{"compound": "Ag2Mo3Se8", "space_group": "R3m, no. 160", "method": "ML-r²SCAN+rVV10", "cohesive energy Ec including the spin-orbit interaction [eV per atom]": 3.96}
{"compound": "Hf4GaSi2Bi", "space_group": "P-6m2", "method": "ML-r2SCAN", "cohesive energy Ec including the spin-orbit interaction [eV per atom]": 5.33}
{"compound": "La6Au5Sn", "space_group": "Immm, no. 71", "method": "ML-r2SCAN", "cohesive energy Ec including the spin-orbit interaction [eV per atom]": 4.53}
{"compound": "PrIrBa4", "space_group": "P21/c, no. 14", "method": "ML-r2SCAN", "cohesive energy Ec including the spin-orbit interaction [eV per atom]": 3.19}
{"compound": "LuGa3Cu4Te5S3", "space_group": "P-1, no. 2", "method": "ML-r2SCAN", "cohesive energy Ec including the spin-orbit interaction [eV per atom]": 3.51}
{"compound": "CaTa14Ti6Ir5", "space_group": "P4/mmm, no. 123", "method": "ML-r2SCAN", "cohesive energy Ec including the spin-orbit interaction [eV per atom]": 6.85}
{"compound": "Cu4Te", "space_group": "I4/m, no. 87", "method": "ML-r2SCAN", "cohesive energy Ec including the spin-orbit interaction [eV per atom]": 3.40}
{"compound": "(In2)W2La6", "space_group": "Cmce", "method": "ML-r²SCAN+rVV10", "cohesive energy Ec including the spin-orbit interaction [eV per atom]": 4.66}
{"compound": "CuAuTe2", "space_group": "C2/m, no. 12", "method": "ML-r2SCAN", "cohesive energy Ec including the spin-orbit interaction [eV per atom]": 2.96}
{"compound": "Na5AgCl6", "space_group": "C2/m, no. 12", "method": "ML-r²SCAN+rVV10", "cohesive energy Ec including the spin-orbit interaction [eV per atom]": 3.21}
{"compound": "MnCoSi2", "space_group": "Cm, no. 8", "method": "ML-r2SCAN", "cohesive energy Ec including the spin-orbit interaction [eV per atom]": 4.55}
{"compound": "AuPd2Te4", "space_group": "C2/m, no. 12", "method": "ML-r2SCAN", "cohesive energy Ec including the spin-orbit interaction [eV per atom]": 3.08}
{"compound": "V2Pd9Pt", "space_group": "I41/amd, no. 141", "method": "ML-r2SCAN", "cohesive energy Ec including the spin-orbit interaction [eV per atom]": 4.53}
{"compound": "TiNi4Pd", "space_group": "F-43m, no. 216", "method": "ML-r2SCAN", "cohesive energy Ec including the spin-orbit interaction [eV per atom]": 4.84}
{"compound": "V2Rh3Ag3", "space_group": "Pm, no. 6", "method": "ML-r2SCAN", "cohesive energy Ec including the spin-orbit interaction [eV per atom]": 4.37}
{"compound": "B18H24Au2Cl2As8P2", "space_group": "P-1, no. 2", "method": "ML-r²SCAN+rVV10", "cohesive energy Ec including the spin-orbit interaction [eV per atom]": 3.97}
{"compound": "AcLaFe4", "space_group": "P1, no. 1", "method": "ML-r2SCAN", "cohesive energy Ec including the spin-orbit interaction [eV per atom]": 4.09}
{"compound": "Y2Au3Pd4Ge2", "space_group": "Cmmm, no. 65", "method": "ML-r2SCAN", "cohesive energy Ec including the spin-orbit interaction [eV per atom]": 4.56}
{"compound": "Na3AcSc2Te6", "space_group": "C2/m, no. 12", "method": "ML-r²SCAN+rVV10", "cohesive energy Ec including the spin-orbit interaction [eV per atom]": 3.88}
{"compound": "Cd2ZrS2", "space_group": "P-3m1, no. 164", "method": "ML-r²SCAN+rVV10", "cohesive energy Ec including the spin-orbit interaction [eV per atom]": 3.93}
{"compound": "Ca9Ag18Sn16", "space_group": "Pmc21, no. 26", "method": "ML-r2SCAN", "cohesive energy Ec including the spin-orbit interaction [eV per atom]": 3.13}
{"compound": "TlAgSr2F6", "space_group": "R3", "method": "ML-r²SCAN+rVV10", "cohesive energy Ec including the spin-orbit interaction [eV per atom]": 4.54}
{"compound": "Sc2AlAu", "space_group": "Fm-3m, no. 225", "method": "ML-r2SCAN", "cohesive energy Ec including the spin-orbit interaction [eV per atom]": 4.41}
{"compound": "Y2Pt4In3Al", "space_group": "P63mc, no. 186", "method": "ML-r2SCAN", "cohesive energy Ec including the spin-orbit interaction [eV per atom]": 4.86}